Output of a DFT surrogate for possibly hypothetical materials (not first-principles results)

With ML-r²SCAN+rVV10 with HSE06 band edges, we obtain for lithium replacing zinc in ZnIn₂TeSe₃ in P1, No. 1 (Δμ at the growth limit of lowest defect ΔH_f) (remark: further charges may be stable) a formation energy with Fermi level in mid gap of 0.44 eV.
With ML-r²SCAN, we obtain for YCaN₂ in R3̄m, No. 166 a shear modulus of 71 GPa.
With ML-r²SCAN+U, we obtain for Zn₂FeSc₃O₈ in R3̄m, No. 166 a shear modulus of 76 GPa.
With ML-r²SCAN+U, we obtain for TlNb₃O₆ in R3̄, No. 148 a bulk modulus of 77 GPa.
Calculations on the a-SiO₀.₈N₀.₈/Si interface with ML-r²SCAN with hybrid band edges (remark: a learned potential made the glass; this method failed a lab check) yield an electron barrier of 2.35 eV.
Calculations on Sn₄Se₄S in Pmm2, No. 25 with ML-r²SCAN+D4 yield a formation energy of -0.40 eV/atom.
Calculations on the Sc₄CN₂ (001) surface in C2/m, No. 12 with an ML model of the study of adsorption in HSE06+D4 (starting from r²SCAN+rVV10's structures) yield an adsorption energy of S by HSE06+D4 of -3.69 eV.
With ML-r²SCAN, we obtain for MgSi₂NiO₆ in Fddd, No. 70 a predicted band gap of 2.98 eV.
With ML-r²SCAN+rVV10, we obtain for KLu₁₄Fe₂₁AtSe₃₅ in P1̄, No. 2 a shear modulus of 23.5 GPa.
Calculations on Tl₃MnNi₂F₉ in P2₁, No. 4 with ML-r²SCAN+U yield an electron effective mass of 1.16 m_e.
Calculations on In6Fe5Ni4Au5 in C2/m with ML-r²SCAN yield a formation energy of -0.06 eV/atom.
With ML-r²SCAN, we obtain for Bi in hcp Co at 700 K a free energy of segregation to grain boundaries of -0.95 eV.
Calculations on Y₂PdTe₃ in P4/mcc, No. 124 with ML-r²SCAN+rVV10 yield a bulk modulus of 58 GPa.
Calculations on Sr3Sc4TePbO14 in P21/c with ML-r²SCAN (remark: without LO-TO splitting) yield a highest zone-center phonon of 733 cm-1.
Calculations on Mgᵢ migration in LaMg₉N₃ in C2/m, No. 12 (path: the easiest) with ML-r²SCAN on a learned potential's paths yield a migration barrier of 0.31 eV.
Calculations on the Hf₆VGa₅ (001) surface in P2/m, No. 10 with ML-RPBE yield an adsorption energy of Cl by RPBE of -2.13 eV.
Calculations on YScRh₂Ga₄ in Amm2, No. 38 with ML-r²SCAN yield a formation energy of -0.80 eV/atom.
Calculations on the CsRbAuSb (001) surface in P2₁/m, No. 11 (from the bulk band edges) with ML-HSE06 yield an ionization potential of 2.10 eV.
Calculations on Y₄SiBi₂ in I4̄2d, No. 122 with ML-r²SCAN+rVV10 yield a bulk modulus of 64 GPa.
Calculations on CoInZrSe₃ in Cmcm, No. 63 with ML-HSEsol yield an electronic permittivity of 13.3.
With ML-r²SCAN+rVV10 with HSE06 band edges, we obtain for Pnnm CrB₄ (100)/P6₃/mmc SrCuAs (101̄0) (remark: this method failed a lab check) an electron barrier of 0.59 eV.
Calculations on bilayer ZrI2 with ML-r²SCAN+rVV10 (remark: this method failed a lab check) yield a work of separation of 0.250 J/m².
Calculations on C₆H₆BBrO₂ (bromophenylboronic acid) in P1̄, No. 2 with ML-r²SCAN yield a formation energy of -0.41 eV/atom.
Calculations on amorphous As₁₉Sb₁₂Te₆₉ (at.%) with ML-r²SCAN+rVV10 (remark: a learned potential made the glass) yield a density of 5.66 g/cm³.